Estimates from a network trained on simulations (not simulated directly).

Crystal & Space group & Case & Method & Remark & Result \\
\hline
orthorhombic Ag$_{2}$Rb$_{2}$SnTe$_{4}$ & C222, no. 21 & - & ML-r2SCAN+rVV10 & - & estimated band-gap energy 0.57 eV \\
Ti$_{5}$Se$_{4}$(100) [I4/m] contact on AlGaN$_{2}$(110) [Pmc2$_{1}$] [wurtzite (10-10)], lattice match 2 & - & - & ML-r2SCAN+rVV10 with HSE06 band edges & this method failed a lab check & φ$_{Bn}$ 1.73 eV \\
rhombohedral BGaO$_{3}$ (10-14) surface & R-3c, no. 167 & from the bulk band edges & ML-hybrid DFT (HSE06) & - & ionization energy 9.35 eV \\
In$_{0.4375}$Al$_{0.5625}$As/Hg$_{0.5}$Zn$_{0.5}$S, (001) orientation, at the in-plane lattice constant of AlAs & - & - & ML-HSE06 with spin–orbit coupling & this method failed a lab check & electron barrier from In$_{0.4375}$Al$_{0.5625}$As into Hg$_{0.5}$Zn$_{0.5}$S -0.95 eV \\
film of Mg(0001) on TiO$_{2}$(101) (anatase type) & - & - & ML-r2SCAN+rVV10 with HSE06 band edges & - & φ$_{Bn}$ 0.01 eV \\
orthorhombic F$_{8}$Ni$_{2}$SrZn & Cmmm, no. 65 & - & ML-r2SCAN+U and HSE06 & - & static relative permittivity 6.9 \\
amorphous phosphorus silicon oxide (P$_{0.76}$Si$_{0.24}$O$_{2.38}$) & - & - & ML-r2SCAN+rVV10 & a learned potential made the glass & Young's modulus (Y) 55 GPa \\
Ca3Te2O9 & R-3c & - & ML-DFT (r2SCAN) & - & effective mass (holes) 2.68 mₑ \\
monoclinic In$_{3}$N$_{3}$O$_{5}$Ti$_{11}$ & C2/m, no. 12 & - & ML-DFT (r2SCAN) & - & formation energy -1.86 eV/atom \\
Ca5O2(PO3)(PO4) & P21 & (100) surface & ML-DFT (r2SCAN) & - & ionization energy 3.82 eV \\
trigonal Ca$_{2}$Ga$_{2}$SeTe$_{4}$ (0001) surface & P-3m1, no. 164 & from the bulk band edges & ML-hybrid DFT (HSE06) & - & ionization energy 5.09 eV \\
amorphous tellurium germanium titanium aluminum oxide (Ge/(Te+Ge+Ti+Al) = 0.19, Ti/(Te+Ge+Ti+Al) = 0.11, Al/(Te+Ge+Ti+Al) = 0.09) & - & - & ML-DFT (r2SCAN) & a learned potential made the glass & low-frequency dielectric constant 16.6 \\
orthorhombic BHfTc (210) surface & Pnma, no. 62 & - & ML-DFT (r2SCAN) & - & vacuum work function 4.33 eV \\
monoclinic Fr$_{3}$Sc$_{2}$Te$_{6}$Tl (010) surface & C2/c, no. 15 & - & ML-DFT (r2SCAN) & - & ionization energy 4.22 eV \\
EuYAl6(BO3)8 & C2 & interstitial B, in the growth that favours it most & ML-r2SCAN with HSE06 band edges & further charges may be stable & defect formation energy E^f for a mid-gap Fermi level 1.74 eV \\
monoclinic Cl$_{5}$KMgNaRb & Cm, no. 8 & - & ML-r2SCAN+rVV10 & - & effective mass (holes) 4.4 mₑ \\